# Values estimated by a neural network (not calculations)

When monoclinic Co3Cu2O5 (C2/m) is calculated with ML-r2SCAN+U, the mean-field estimate of the ordering temperature is 313 K. We ran ML-r²SCAN on Ta4Fe8Si3Ge (P-1) and found that its phonon free energy Fph(600 K) is -99 meV per atom.